A fitted model's guesses for materials that may not exist (not simulated directly).

ML-r²SCAN run on Ga2LaNi2Pd (P-3m1, #164) finished: formation energy = -0.60 eV per atom
ML-HSE06 run on Cr4CuO32Sr23 (Cm, #8) finished: estimated band gap = 2.23 eV
ML-PBEsol run on Sc2TiSi3 (Cmcm) finished: resistivity at 300 K = 26.6 μΩ cm
ML-RPBE run on BaIrAl4 (Pmma), (001) surface finished: adsorption energy of H by RPBE = -0.40 eV
ML-HSEsol run on BiLa15Mo8O48 (Cm, #8) finished: estimated band gap = 4.02 eV
ML-HSE06 run on CsMgS2ScSe5Si2 (C2, #5), Br dopant on a Se site (remark: further charges may be stable) finished: transition level above valence band (+1/0) = 2.52 eV
ML-r²SCAN run on Ag2Br8HgNa2Zn (Pbam, #55) finished: mean electron effective mass = 0.41 electron masses
ML-r2SCAN+rVV10 with HSE06 band edges run on NiSi2(111)/monolayer BiOCl junction (remark: this method failed a lab check) finished: electron barrier = -0.09 eV